Machine-learned estimates follow: all values approximate what the named method would give, and none is a calculation or measurement. Some random noise has been added.

The ML-HSE06 result for the complex binding energy (sum of the two neutral formation energies minus that of the neutral pair) of a complex of Se on a host lattice site and Bi on the Ge sublattice at nearest-neighbour separation in germanium is 1.11 eV.
Estimated sequential binding energy (energy with which the preformed neutral cluster holds one further neutral interstitial) for a single vanadium interstitial trapped by a vacancy whose nearest neighbours include two P in Si (Fd-3m) (ML-HSE06): about 2.69 eV.
Question: For a single Cu interstitial adjacent to a single Au interstitial in silicon, what is the pair stabilization energy (energy saved by combining two neutral defects into a neutral complex) in ML-HSE06? Answer: 0.8 eV.
The table lists the ML-HSE06 defect-defect binding energy for substitutional Zn paired with Ni occupying one Ge site at nearest-neighbour distance in germanium (remark: all defects neutral) as 0.2 eV.
We consider an interstitial Nb atom and Au on the Ge sublattice in adjacent positions in the Ge lattice, for which the ML-HSE06 neutral complex binding energy is about 1.68 eV.
Question: For SiGe, ordered as zinc blende (the real alloy is random) containing Al on the Si sublattice and interstitial Au as nearest neighbours, what is the pair binding strength (energy by which the neutral pair lies below its separate neutral constituents) in ML-HSE06? Answer: about 1.0 eV.
In this work, the trap binding energy (last interstitial only, all species neutral, positive if trapped) for a vacancy with three Te on neighbouring lattice sites in Si with the Mo interstitial attached at the ML-HSE06 level is 1.2 eV.
Based on ML-HSE06, the neutral complex binding energy for the nearest-neighbour pair of an interstitial O atom and the F_i defect in germanium is estimated at 1.1 eV.
Applied to the Cl_i defect attached to a vacancy decorated with one Mg on adjacent substitutional sites in Si (Fd-3m), ML-HSE06 gives the interstitial detachment energy (cost of moving the added interstitial far from the cluster, all species neutral) as 3.55 eV.
